ML estimates:

Ta6AlSb (space group Pm-3), (210) surface / ML-DFT-r2SCAN / specific surface energy: 2.2 J/m^2
Sr4La6Y5Rh5 (space group P-3m1) / ML-DFT-r2SCAN / estimated electronic band gap: 0.0 eV
BaAlSi (space group P63/mmc), (0001) surface / ML-DFT-r2SCAN / adsorption energy E_ads of N at the r2SCAN level: -0.9 eV
Ca3Fe2Ta4O11 (space group Cc) / ML-DFT-r2SCAN / shear elastic modulus: 75 GPa
Pb2CoMoO6 (space group Pnma) / ML-r²SCAN+U / formation energy from the elements: -1.6 eV/atom
Zn(NH3)CS3 (space group Pna21), N on S's site / ML-r²SCAN+rVV10 with HSE06 band edges (remark: further charges may be stable) / (+/0) charge transition level above the VBM: 0.3 eV
amorphous Si66Ta24Hf10 oxide / ML-DFT-r2SCAN (remark: a learned potential made the glass) / zero-frequency dielectric constant: 6.6
Sc–Ni–Te glass (29 at.% Sc, 6 at.% Ni and 65 at.% Te) / ML-DFT-r2SCAN (remark: a learned potential made the glass; the modulus is about 15% above a fully relaxed glass's) / elastic modulus: 34 GPa
orthorhombic Ag3Sn(100) on a triclinic Mg2V2O7(001) substrate / ML-r²SCAN+rVV10 with HSE06 band edges (remark: this method failed a lab check) / Schottky barrier Φn: 0.4 eV
Ba2Ag3Ga5 (space group I4, tetragonal) / ML-DFT-r2SCAN / estimated electronic band gap: 0.0 eV
Cu3Ga (space group Pmmn, orthorhombic), (021)-oriented surface / ML-DFT-r2SCAN / specific surface energy: 1.3 J/m^2
PdIn–AlP(001) interface / ML-DFT-r2SCAN / interfacial energy σ: 1.0 J/m^2
SrPd6Sn4 (space group P-6m2, hexagonal), neutral tin-site vacancy, Sn-rich conditions / ML-DFT-r2SCAN / formation energy: 1.8 eV
Ga0.5In0.5P/GaSb0.0625As0.9375 heterojunction, coherently strained to (001)-oriented InAs / ML-HSE06 with spin–orbit coupling (remark: this method failed a lab check) / hole barrier from In0.5Ga0.5P into GaAs0.9375Sb0.0625: -0.4 eV
Zr (space group P63/mmc, hexagonal), dilute Ag dopant / ML-DFT-r2SCAN / impurity solution energy relative to its pure element: 0.3 eV
amorphous Ge35As29Si36 / ML-DFT-r2SCAN (remark: a learned potential made the glass) / zero-frequency dielectric constant: 17
SnLaZrInOx glass (Sn:La:Zr:In = 53:20:19:8) / ML-r²SCAN+rVV10 (remark: a learned potential made the glass) / mass per unit volume: 6.3 g cm⁻³
Zn2MnF6 (space group I4/m, tetragonal) / ML-r²SCAN+U / estimated electronic band gap: 3.2 eV
Amm2 BaTiO3(100) on P-4m2 AlInP2(100) [zincblende (110)] / ML-r²SCAN+rVV10 (remark: this method failed a lab check) / work of separation: 1.1 J/m^2
BaSnO3/PbTiO3 heterojunction, coherently strained to (001)-oriented La0.5Y0.5ScO3 / an ML model of a dielectric-dependent hybrid with spin–orbit coupling (remark: this method failed a lab check) / hole barrier from BaSnO3 into PbTiO3: -1.7 eV
Y4VGe7Os7Ru (space group R3m, rhombohedral) / ML-DFT-r2SCAN / compression modulus: 175 GPa
amorphous Ta51Si49 at 2.861 g/cm³ / ML-r²SCAN+rVV10 (remark: a learned potential made the glass) / elastic modulus: 230 GPa
Tl(0001)–1L MoSSe (S side down) interface / ML-r²SCAN+rVV10 / unrelaxed separation energy per unit area: 0.5 J/m^2
RbSnSb (space group R3, rhombohedral) / ML-DFT-r2SCAN / r2SCAN-calculated ε_inf: 11